| crystal | space group | system | functional | remark | result |
|---|---|---|---|---|---|
| Bi24V2O41 | P222 | - | ML-r2SCAN | - | hole density of states mass 3.47 m_e |
| IrSeCl | Pcca | - | ML-r2SCAN+rVV10 | - | elastic constant (C44) 18.8 GPa |
| AgNiSnS3 | P212121 | missing Ag atom (VAg) | ML-r2SCAN with HSE06 band edges | further charges may be stable | transition level below conduction band (0/-1) 1.30 eV |
| MgGeN2 | Pna21 | Al substitutional on Mg (AlMg), optimal growth conditions for forming the defect | ML-r2SCAN with HSE06 band edges | further charges may be stable | formation energy with Fermi level at valence band top (charge +1) -1.71 eV |